Estimated by a model fitted to DFT

## θ-aluminum(III) oxide, $\mathrm{Ru_{i}}$ diffusion, net charge 0
ML-estimated r2SCAN meta-GGA results
migration barrier: 0.65 eV

## o-hafnium(IV) oxide (Pca2$_1$, no. 29), pair made of an O self-interstitial and Fe in an interstitial position
ML-estimated HSE06 hybrid DFT results
binding energy (positive if they attract) (between neutral defects): 2.86 eV

## ZB gallium monoarsenide, pair made of a substitutional Te impurity at the As site and a substitutional Mn impurity at the Ga site
ML-predicted HSE06 hybrid DFT results
binding energy (positive if they attract) (Fermi level at the valence band's top): 0.22 eV

## wurtzite ZnO (P63mc), Ca on Zn's site next to Mg on Zn's site
ML-estimated HSE06 hybrid DFT results
binding energy (positive if they attract) (Ca_Zn(0) + Mg_Zn(0) → Ca_Zn–Mg_Zn(0)): -0.02 eV

## orthorhombic yttrium(III) fluoride, vacancy-mediated N diffusion on the F sublattice, singly negative
ML-r2SCAN meta-GGA results
migration barrier: 0.89 eV

## diamond-cubic carbon, $\mathrm{Y_{i}}$ diffusion, triply positive
ML-r2SCAN meta-GGA results
migration barrier: 2.7 eV

## beta-gallium sesquioxide, pair made of N in an interstitial position and Li in an interstitial position
ML-predicted HSE06 hybrid DFT results
binding energy (positive if they attract) (between neutral defects): 2.32 eV

## tetragonal hafnium(IV) silicate (HfSiO$_4$) (I4$_1$/amd, no. 141), pair made of a substitutional Mg impurity at the Hf site and a substitutional La impurity at the Hf site
ML-estimated HSE06 hybrid DFT results
binding energy (positive if they attract) (Fermi level at the conduction band's bottom): -0.52 eV